Compound	Space group	Functional	Debye temperature from the mean lattice vibrational frequency [K]
Si(SO3)2	#14	ML-r2SCAN+U	998
Cs2CdSn	#63	ML-DFT (r2SCAN)	129